Estimates for ideal, clean interfaces

estimated r2SCAN+rVV10 predicts that the CsF(100) (Fm-3m)/GaSb(110) (F-43m) interface has a work of separation of 0.2 J/m2.

estimated r2SCAN+rVV10 predicts that the Ta2B(001) (I4/mcm)/Sr3Ti2O7(001) (I4/mmm) interface (remark: this method failed a lab check: work of separation) has a work of separation of 1.5 J/m2.

estimated r2SCAN+rVV10 gives the Ni2Si(100) (Pnma)/LaSb5O12(10-14) (R-3m) interface (remark: this method failed a lab check: work of separation) a work of separation of 1.8 J/m2.

estimated r2SCAN+rVV10 gives the VB(010) (Cmcm)/PbS(100) (Fm-3m) interface (remark: this method failed a lab check: work of separation) a work of separation of 2.4 J/m2.

estimated r2SCAN+rVV10 gives the TaSi2(10-11) (P6422)/RbLuS2(0001) (R-3m) interface (remark: this method failed a lab check: work of separation) a work of separation of 0.4 J/m2.

estimated r2SCAN+rVV10 gives the CoAl(110) (Pm-3m)/Cs2O(0001) (R-3m) interface (remark: this method failed a lab check: work of separation) a work of separation of 0.5 J/m2.

estimated r2SCAN+rVV10 predicts that the Si3N4(10-10) (P63/m)/BaSrTi2O6(100) (I4mm) [perovskite (110)] interface has a work of separation of 1.9 J/m2.

estimated r2SCAN+rVV10 predicts that the Cr3C2(100) (Pnma)/Ni2Ge(101) (Pnma) interface has a work of separation of 4.1 J/m2.

estimated r2SCAN+rVV10 predicts that the Fe3Al(110) (Fm-3m)/CuGaSe2(110) (I-42d) interface (remark: this method failed a lab check: work of separation) has a work of separation of 2 J/m2.

estimated r2SCAN+rVV10 gives the Pt2Si(101) (I4/mmm)/Rb2PtCl6(100) (Fm-3m) interface (remark: this method failed a lab check: work of separation) a work of separation of 0.4 J/m2.

estimated r2SCAN+rVV10 gives the Tb2O2Te(103) (I4/mmm)/InAs(110) (F-43m) interface a work of separation of 0.6 J/m2.

estimated r2SCAN+rVV10 predicts that the LaS(100) (Fm-3m)/Ti3AlC(100) (Pm-3m) interface has a work of separation of 2.1 J/m2.

estimated r2SCAN+rVV10 predicts that the ZrIr3(100) (Pm-3m)/Co2MnGe(110) (Fm-3m) interface has a work of separation of 5 J/m2.

estimated r2SCAN+rVV10 predicts that the LaMg3(110) (Fm-3m)/B(01-12) (R-3m) interface (remark: this method failed a lab check: work of separation) has a work of separation of 3.2 J/m2.

estimated r2SCAN+rVV10 predicts that P-3m1 Ta2C(10-10) on P63/mmc Ti2GaN(0001) has a work of separation of 5.9 J/m2.

estimated r2SCAN+rVV10 predicts that the In(110) (I4/mmm)/K2PtCl4(001) (P4/mmm) interface (remark: this method failed a lab check: work of separation) has a work of separation of 0.2 J/m2.

estimated r2SCAN+rVV10 predicts that I4/mmm Y2BiO2(001) on Fm-3m CoSi2(111) has a work of separation of 2.7 J/m2.

estimated r2SCAN+rVV10 predicts that the Ag2O3(110) (Fdd2)/Ag5SbS4(110) (Cmc21) interface has a work of separation of 1.8 J/m2.

estimated r2SCAN+rVV10 predicts that the Au(100) (Fm-3m)/Rh(100) (Fm-3m) interface has a work of separation of 3.5 J/m2.

estimated r2SCAN+rVV10 predicts that Pbcn BiVO4(010) on Pnma LaBO3(101) has a work of separation of 1 J/m2.

estimated r2SCAN+rVV10 gives C2/m Nb6C5(11-1) on Fm-3m Au(110) a work of separation of 3.1 J/m2.

estimated r2SCAN+rVV10 gives the Ba2Nb5O9(001) (P4/mmm)/SrZrO3(010) (Pnma) interface (remark: this method failed a lab check: work of separation) a work of separation of 2.6 J/m2.

estimated r2SCAN+rVV10 gives TiN(001) on LaPO4(001) (monazite structure) (remark: this method failed a lab check: a work of adhesion's change between two substrates) a work of separation of 0.9 J/m2.

estimated r2SCAN+rVV10 predicts that the LaGa2(0001) (P6/mmm)/SrAg5(0001) (P6/mmm) interface has a work of separation of 2 J/m2.